Sc2PdIrGa4 in Amm2, orthorhombic | ML-r2SCAN | formation energy: -0.80 eV per atom
VRuAs in F-43m, cubic, (110)-oriented surface, from the bulk band edges | ML-r2SCAN | ionization energy: 4.37 eV
Rh (001) on Sr-ended SrHfO3 (010) | ML-r²SCAN+rVV10 with HSE06 band edges | electron barrier: 2.66 eV
cubic PbSe (100)/rock-salt TmN (100) stack | ML-r²SCAN+rVV10 with HSE06 band edges (remark: 4f levels left out) | valence offset (film less substrate): 0.03 eV
Sn(100) on TiAl-ended Ti3AlN(001) (antiperovskite structure) | ML-r²SCAN+rVV10 (remark: this method failed a lab check) | work of separation: 2.13 J/m²
Fr3CsTh2Br12 in C2, monoclinic, (101)-oriented surface, from the bulk band edges | ML-r²SCAN+rVV10 | ionization energy: 6.87 eV
silicon in Cmcm, orthorhombic, H interstitial | ML-HSE06 (remark: further charges may be stable) | transition level above valence band (+1/0): 0.68 eV
a-Al2O3/InGaAs2 | ML-r²SCAN with hybrid band edges, after melting in r²SCAN (remark: this method failed a lab check) | electron barrier: 3.04 eV
P42/mnm GeO2(101) on Cmc21 BaMgF4(010) | ML-r²SCAN+rVV10 with HSE06 band edges | valence offset (film less substrate): 2.19 eV
ZrAu in P4/mmm | ML-r²SCAN+rVV10 | formation energy: -0.54 eV per atom
Ta (110) on ScN (001) | ML-r²SCAN+rVV10 with HSE06 band edges | electron barrier: -0.46 eV
Sc2ZrTlP2S2 in R-3m, rhombohedral | ML-r2SCAN | bulk modulus: 75 GPa
Ta9Hg2C16 in Immm, orthorhombic | ML-r2SCAN | estimated band gap: 0.00 eV
I41/amd Mo2N(001) on P-3m1 SrMg2N2(10-11) | ML-r²SCAN+rVV10 with HSE06 band edges (remark: this method failed a lab check) | electron barrier: 0.95 eV
film of crystalline TaZrN2 on a-HfSiO4, with 4.5 O/nm² at the interface | ML-r2SCAN (remark: a learned potential made the glass) | unrelaxed work of separation: 3.29 J/m²
SrMg5Ge2 in Immm, orthorhombic | ML-r2SCAN | formation energy: -0.32 eV per atom
Ge17Se12 in P1, triclinic | ML-r2SCAN | electronic permittivity by r2SCAN: 14.6
Ca2MgIn2Cl2O5 in C2/c, monoclinic, antisite In on the Mg sublattice | ML-DD-RSH-CAM (remark: further charges may be stable) | transition level above valence band (+1/0): 5.29 eV
Sr2Cu2O5 in Pbam, (010) surface | ML-r2SCAN | work function: 5.61 eV
Mg2Nb2MoO8 in P-4, tetragonal | ML-r²SCAN+U | electron effective mass: 5.0 electron masses
Li8USe6 in R-3, rhombohedral, U interstitial, in the growth regime where the defect forms most readily | ML-r²SCAN+rVV10 with HSE06 band edges (remark: further charges may be stable) | formation energy with Fermi level in mid gap: 2.08 eV
V4P7 in P-42m, tetragonal, neutral P vacancy, P-rich limit | ML-r2SCAN | formation energy: 1.26 eV
Sc4Ti4WMn6Ir in P1, triclinic | ML-PBEsol | bulk modulus: 154 GPa
KRb2CrIn2Sn3Se12 in Cmm2, orthorhombic | ML-r²SCAN+rVV10 | mean lattice thermal conductivity with one isotope of each element at 300 K by the Boltzmann equation in r2SCAN: 0.56 W/(m K)